ML-DFT-r2SCAN gives the (11-20) surface plane of Cs4CaI6 (space group R-3c) a valence band maximum below the vacuum level of 5.58 eV.
an ML model of a dielectric-dependent hybrid with spin–orbit coupling predicts that the KxNa1−xNbO3 (x = 0.5)/YScO3 heterojunction on CaZrO3(001) (remark: this method failed a lab check) has a CBM of the second layer relative to the first layer of 3.48 eV.
ML-DFT-HSE06 gives the (110) surface plane of Sr4P6N12Se (space group I-43m) (from the bulk band edges) a valence band maximum below the vacuum level of 5.87 eV.
ML-r2SCAN+rVV10 gives CuC6O3VH14Cl (space group P-1) a predicted energy band gap of 1.74 eV.
ML-DFT-r2SCAN gives MgBe3TiBN3 (space group P63/mmc) an E_f of -1.13 eV atom⁻¹.
ML-DFT-r2SCAN predicts that TiIr2Al8 (space group Immm) has a compression modulus of 145 GPa.
ML-r2SCAN+rVV10 predicts that Pnma LaScO3(100) on Fm-3m BaO(100) (remark: this method failed a lab check) has a work of separation per unit area of 0.82 J/m².
ML-r2SCAN with hybrid band edges predicts that Sc0.6Er0.4O0.91N0.39 on GaN (remark: a learned potential made the glass; this method failed a lab check; 4f levels left out) has an electron tunneling barrier of 1.05 eV.
ML-DFT-r2SCAN predicts that a crystalline Nb3Rh gate on Al2O3 (remark: a learned potential made the glass; this method failed a lab check) has a Φ_m,eff of 4.09 eV.
ML-DFT-r2SCAN predicts that Y as a dilute alloying solute in Ru (space group P6_3/mmc) has a solution energy relative to the elemental solute of 1.63 eV.
ML-r2SCAN+rVV10 predicts that amorphous As45Ge14Se27Te14 (remark: a learned potential made the glass) has an elastic modulus (E) of 21.0 GPa.
ML-DFT-r2SCAN gives Al and La on each other's sites in LaAl3 (space group Pm-3m) (charge: 0) a close anti-site pair energy of 2.71 eV.
ML-r2SCAN+rVV10 gives C4H9N (space group P2_1/c) an effective mass of holes of 5.0 m₀.
ML-r2SCAN with hybrid band edges gives amorphous HfO2 on InGaP2 (remark: a learned potential made the glass; this method failed a lab check) an electron tunneling barrier of 2.02 eV.
ML-DFT-r2SCAN predicts that MoCrGa8 (space group Pm-3m) has a Drude plasma frequency of 2.40 eV.
ML-DFT-r2SCAN gives Ti2W2AlC3 (space group P-6m2) a shear modulus of 160 GPa.
ML-DFT-r2SCAN gives the (111) surface of Ir2CuSr3 (space group C2) a surface energy per unit area of 0.68 J/m².
ML-DFT-r2SCAN gives the (011) surface plane of Al2SiO (space group Cmcm) a work function Φ of 4.38 eV.
ML-DFT-r2SCAN gives Ge(SO3)2 (space group P2_1/c) an ε_s of 6.8.
ML-DFT-r2SCAN gives Fe5AlB2 (space group I4/mcm) a predicted energy band gap of 0.00 eV.
ML-r2SCAN and r2SCAN+rVV10 gives SrY2O4 (space group C2/m) a high-frequency dielectric constant ε_∞ of 3.68.
ML-r2SCAN+rVV10 gives Fm-3m ScSb(100) on Fm-3m CaO(100) (remark: this method failed a lab check) a work of separation per unit area of 0.65 J/m².
ML-DFT-r2SCAN predicts that the (011) surface plane of SrPd5As2 (space group Immm) has a work function Φ of 3.14 eV.
ML-DFT-r2SCAN predicts that SrAg2P4O12 (space group P4/nbm) has a high-frequency dielectric constant ε_∞ of 2.83.